Estimates, from a fitted model

Columns: ML-estimated bulk modulus B [GPa]; ML-estimated Hill shear modulus [GPa]; ML-estimated highest optical phonon frequency [wavenumbers]
LuAsSe4 = 38.6 17.5 280
GdAlGe6Cl10O10 = 24.9 13.8 889
Ba2ReCrO6 = 160 80 727
chlorine(V) fluoride (ClF5) = 8.1 5.1 879
NdMnSbO0.92F0.08 = 65 34.0 389
Nb6.6Co6.4 = 222 82 288
Ca2Zn0.9K0.1O2Cu1.5Bi2 = 62 29.3 466
AlGa2Sb2As = 63 36.1 344
Be4Ge2O7(OH)2 (Cmc21) = 77 60 2182
SrSc2(SnO4)2 = 173 83 745
KNb2P2HO9 = 44.7 28.8 1632
strontium orthogermanate (Sr2GeO4) = 88 43.7 793
CuMn2S3 = 65 22.6 341
S3CoFe2 (No. 62) = 69 35.7 390
Ni2Si3Nb = 185 96 456
Mg4NdP2Ni (No. 166) = 68 41.4 343
Co0.02Ni0.98 = 191 84 297
In0.6228Sn0.0692Pd0.848Au0.46 = 128 33.2 191
Er2Pb2O7 = 167 75 679
K0.48Na1.52MgC2O6 = 63 34.2 1475
Fe1.75Co0.25B = 218 117 637
Nd2VSiTe5 (No. 129) = 50 25.4 320
Ir4Fe (No. 225) = 304 176 206
KSeF5 = 13.8 7.8 616